Estimates for ideal, clean interfaces

estimated r²SCAN+rVV10 gives hexagonal LaGa2(10-12) on a tetragonal MnO2(100) substrate (remark: this method failed a lab check: work of separation) a work of separation W_sep of 2.8 J/m^2. estimated r²SCAN+rVV10 predicts that cubic Pt(110) on a cubic VRh3(100) substrate has a work of separation W_sep of 5.6 J/m^2.